Compound  Functional  Remark  Electron barrier from the first layer into the second [eV]
β-Al0.75Ga1.25O3/β-Al1.5Ga0.5O3 heterojunction, strained to β-Al0.5In0.5GaO3 (−201)  an ML model of a dielectric-dependent hybrid + spin-orbit coupling  this method failed a lab check  0.60
LaGaO3/SrGeO3 heterojunction, strained to Na0.5Ag0.5Ta0.5Nb0.5O3 (001)  an ML model of a dielectric-dependent hybrid + spin-orbit coupling  this method failed a lab check  -3.30
Sr0.5Pb0.5HfO3/BaSn0.25Ti0.75O3 heterojunction, strained to KTaO3 (001)  an ML model of a dielectric-dependent hybrid + spin-orbit coupling  this method failed a lab check  -1.14
β-AlLuO3/β-Al0.5In0.25Ga1.25O3 heterojunction, strained to β-Al1.5In0.5O3 (−201)  an ML model of a dielectric-dependent hybrid + spin-orbit coupling  this method failed a lab check  -1.69
β-Al0.5Ga1.5O3/β-Al1.25Ga0.75O3 heterojunction, strained to β-Al0.25Ga1.75O3 (001)  an ML model of a dielectric-dependent hybrid + spin-orbit coupling  this method failed a lab check  0.73
LaAl0.25Lu0.75O3/NaSbO3 heterojunction, strained to NaTaO3 (001)  an ML model of a dielectric-dependent hybrid + spin-orbit coupling  this method failed a lab check  -4.04
Sr0.5Ca0.5Zr0.75Hf0.25O3/AgTaO3 heterojunction, strained to KTaO3 (001)  an ML model of a dielectric-dependent hybrid + spin-orbit coupling  this method failed a lab check  -1.82
β-Al0.25Ga1.75O3/β-Ga2O3 heterojunction, strained to β-AlIn0.25Ga0.75O3 (001)  an ML model of a dielectric-dependent hybrid + spin-orbit coupling  this method failed a lab check  -0.19
CaSnO3/SrHfO3 heterojunction, strained to Sr0.5Pb0.5Hf0.75Sn0.25O3 (001)  an ML model of a dielectric-dependent hybrid + spin-orbit coupling  this method failed a lab check  2.14
SrHfO3/La0.5Bi0.5Al0.25In0.75O3 heterojunction, strained to KTaO3 (001)  an ML model of a dielectric-dependent hybrid + spin-orbit coupling  this method failed a lab check  -1.12
SrHf0.5Sn0.5O3/Sr0.5Ca0.5Sn0.25Ti0.75O3 heterojunction, strained to NaNbO3 (001)  an ML model of a dielectric-dependent hybrid + spin-orbit coupling  this method failed a lab check  -2.45
BiLuO3/LaScO3 heterojunction, strained to Ba0.5Sr0.5Zr0.75Sn0.25O3 (001)  an ML model of a dielectric-dependent hybrid + spin-orbit coupling  this method failed a lab check  1.59
Ca0.5Pb0.5HfO3/Y0.5Bi0.5ScO3 heterojunction, strained to PbSnO3 (001)  an ML model of a dielectric-dependent hybrid + spin-orbit coupling  this method failed a lab check  -0.48
β-AlGaO3/β-Al0.5In0.25Ga1.25O3 heterojunction, strained to β-Al0.5In0.25Ga1.25O3 (010)  an ML model of a dielectric-dependent hybrid + spin-orbit coupling  this method failed a lab check  -0.83
β-AlIn0.5Ga0.5O3/β-Al1.25In0.5Ga0.25O3 heterojunction, strained to β-Ga2O3 (001)  an ML model of a dielectric-dependent hybrid + spin-orbit coupling  this method failed a lab check  0.32
KTaO3/NaTaO3 heterojunction, strained to BaHf0.75Ti0.25O3 (001)  an ML model of a dielectric-dependent hybrid + spin-orbit coupling  this method failed a lab check  0.22